{"compound": "AgNb0.25Ta0.75O3–BiY0.5Ga0.5O3 heterointerface, strained to KNbO3 (001)", "method": "an ML model of a dielectric-dependent hybrid with spin–orbit coupling", "remark": "this method failed a lab check", "VBO (AgTa0.75Nb0.25O3 − BiGa0.5Y0.5O3) [eV]": -0.26}
{"compound": "(131)-oriented Pd3PbO6 surface", "space_group": "Cmmm, No. 65", "method": "ML-r²SCAN", "E_vac − E_F [eV]": 5.57}
{"compound": "tetragonal Sr4As2O(001) on top of tetragonal BaTiO3(100)", "method": "ML-r2SCAN+rVV10 with HSE06 band edges", "VBO (Sr4As2O − BaTiO3) [eV]": 3.05}
{"compound": "(01-12)-oriented ScSbS3 surface", "space_group": "R3c, No. 161", "method": "ML-r2SCAN+rVV10", "surface energy [J m⁻²]": 0.49}
{"compound": "YSbO4", "space_group": "P-1, No. 2", "method": "ML-r²SCAN", "average electron effective mass [mₑ]": 0.49}
{"compound": "BL LuOCl", "method": "ML-r2SCAN+rVV10", "remark": "this method failed a lab check", "reversible work of separation per unit interface area [J m⁻²]": 0.295}
{"compound": "TiSiO4", "space_group": "F-43m", "system": "N on O's site", "method": "ML-r2SCAN with HSE06 band edges", "remark": "further charges may be stable", "(+1/0) level relative to the valence band maximum [eV]": 1.33}
{"compound": "OsDy6K3SeO11", "space_group": "C2/m, No. 12", "method": "ML-r²SCAN", "hole effective mass [mₑ]": 10.8}
{"compound": "PdTe on diamond(111)", "method": "ML-r²SCAN", "interface energy [J m⁻²]": 3.68}
{"compound": "Ir(111) contact to monolayer MoSSe (S side down)", "method": "ML-r2SCAN+rVV10", "unrelaxed interfacial cleavage energy [J m⁻²]": 1.41}
{"compound": "LuGa7Cu2Te4P6", "space_group": "P-1", "method": "ML-r2SCAN+rVV10", "isotopically pure average lattice thermal conductivity at room temperature (r2SCAN, BTE) [W/(m·K)]": 4.5}
{"compound": "Mn2SiS4", "space_group": "Pnma", "system": "neutral S vacancy, S-rich", "method": "ML-r²SCAN", "energy of formation [eV]": 2.81}
{"compound": "Sr4PtAg3", "space_group": "Pmm2", "method": "ML-r²SCAN", "predicted bandgap [eV]": 0.00}
{"compound": "Cmcm Ta3N5(001) on F-43m AlAs(110)", "method": "ML-r2SCAN+rVV10", "remark": "this method failed a lab check", "work of separation (WoS) [J m⁻²]": 1.26}
{"compound": "(110)-oriented Re3FeAl3Ti2 surface", "space_group": "I4/m, No. 87", "method": "ML-r²SCAN", "surface energy [J m⁻²]": 2.42}
{"compound": "Zn2Mg5Ca2TeO12", "space_group": "P2_1, No. 4", "method": "ML-r²SCAN", "hole effective mass [mₑ]": 6.1}